Estimated by a model fitted to DFT

[estimated DFT-r2SCAN] TiC [No. 225], vacancy-assisted diffusion of substitutional zinc on titanium sites, rock-salt: migration barrier = 4.83 eV
[surrogate DFT-HSE06] ZrSiO4 [No. 141], nitrogen interstitial migration, zircon-type, q = +1: migration barrier = 2.04 eV